Values estimated by a neural network for real and hypothetical materials (not simulated directly)

CaLu2HfSe6 in C2
functional: ML-r2SCAN, without spin-orbit coupling, over all directions
effective mass of electrons: 0.59 m0

Pt(111) on ZrC(001) (rock salt structure)
functional: ML-r2SCAN+rVV10
remark: this method failed a lab check
ideal work of separation (W_sep): 3.45 J/m²

V3Mn in P2/m
functional: ML-DFT-r2SCAN
ρ(300 K): 20.2 uOhm cm

Mg2Pt5In in Pbam
functional: ML-DFT-r2SCAN
bulk modulus B: 177 GPa

largely disordered W3In gate on a-ZrO2
functional: ML-DFT-r2SCAN
remark: a learned potential made the glass
unrelaxed W_sep: 1.88 J/m²

RbHTe in Pbca, (101) surface
functional: ML-r2SCAN+rVV10
surface formation energy: 0.21 J/m²

ZnO(10-10)/KH(100) stack
functional: ML-r2SCAN+rVV10 with HSE06 band edges
valence-band edge of ZnO above that of KH: 0.53 eV

RbCaBi in P4/nmm
functional: ML-DFT-r2SCAN
clamped-ion dielectric permittivity ε(∞): 6.18